Estimates for ideal, clean interfaces

1. orthorhombic PdGe(101) with a hexagonal Ru(10-10) overlayer: surrogate r2SCAN+rVV10 work of separation 3.91 J m-2
2. β-K2SO4(001) with a monoclinic MoO2(10-1) overlayer: surrogate r2SCAN+rVV10 (remark: this method failed a lab check: work of separation) work of separation 0.27 J m-2
3. P6/mmm TaB2(10-12) on Fd-3m ZrW2(110): surrogate r2SCAN+rVV10 work of separation 4.55 J m-2
4. monoclinic Ni3Sn4(001) with a tetragonal MnIr(112) overlayer: surrogate r2SCAN+rVV10 work of separation 3.18 J m-2
5. cubic C(111) with a hexagonal Li3As(10-10) overlayer: surrogate r2SCAN+rVV10 work of separation 1.66 J m-2
6. TiN(001) on a TiAl-terminated Ti3AlC(111) substrate: surrogate r2SCAN+rVV10 (remark: this method has passed no lab check, and failed one on pairs that react) work of separation 2.69 J m-2
7. I4/m Nb4N5(100) on P63mc BeO(11-20): surrogate r2SCAN+rVV10 (remark: this method failed a lab check: work of separation) work of separation 1.22 J m-2
8. orthorhombic Y3Ge5(011) with a hexagonal Ta4AlC3(0001) overlayer: surrogate r2SCAN+rVV10 work of separation 3.56 J m-2
9. orthorhombic TlI(010) with a rhombohedral Ba3Nb2O8(0001) overlayer: surrogate r2SCAN+rVV10 work of separation 0.53 J m-2
10. cubic YNiBi(110) with a tetragonal FeGa3(101) overlayer: surrogate r2SCAN+rVV10 work of separation 2.27 J m-2
11. cubic RuAl(111) with a C49 ZrSi2(010) overlayer: surrogate r2SCAN+rVV10 work of separation 5.31 J m-2
12. MAX-phase Ti2GaN(0001) with a kagome CoSn(0001) overlayer: surrogate r2SCAN+rVV10 work of separation 5.15 J m-2
13. V(110) on a baddeleyite-type HfO2(111) substrate: surrogate r2SCAN+rVV10 (remark: this method failed a lab check: a work of adhesion's change between two substrates) work of separation 2.44 J m-2
14. trigonal CaMg2Bi2(0001) with an orthorhombic PdSi(101) overlayer: surrogate r2SCAN+rVV10 (remark: this method failed a lab check: work of separation) work of separation 1.52 J m-2
15. Pm-3m SrHg(110) on F-43m ScPtSb(110): surrogate r2SCAN+rVV10 (remark: this method failed a lab check: work of separation) work of separation 1.6 J m-2
16. tetragonal Ni2B(110) with a tetragonal Sn(101) overlayer: surrogate r2SCAN+rVV10 work of separation 3.34 J m-2
17. hexagonal LaCu2(10-11) with a cubic LuS(100) overlayer: surrogate r2SCAN+rVV10 work of separation 1.35 J m-2
18. AgMg(110) on a NiSi2(111) substrate: surrogate r2SCAN+rVV10 (remark: this method has passed no lab check, and failed one on pairs that react) work of separation 2.08 J m-2
19. rhombohedral RhF3(01-12) with a hexagonal ZnO(10-10) overlayer: surrogate r2SCAN+rVV10 work of separation 1.41 J m-2
20. hexagonal AlN(11-20) with a cubic Mg2Ge(110) overlayer: surrogate r2SCAN+rVV10 work of separation 1.38 J m-2
21. bcc V(100) with a tetragonal Ta3B2(110) overlayer: surrogate r2SCAN+rVV10 work of separation 5.72 J m-2
22. cubic LaP(100) with a monoclinic HgCdO2(11-1) overlayer: surrogate r2SCAN+rVV10 work of separation 1.25 J m-2
23. hexagonal Ru7B3(0001) with a cubic RuAl(111) overlayer: surrogate r2SCAN+rVV10 work of separation 4.7 J m-2
24. Pm-3m YbHg(110) on R-3m Ba2PCl(01-12): surrogate r2SCAN+rVV10 (remark: this method failed a lab check: work of separation) work of separation 0.9 J m-2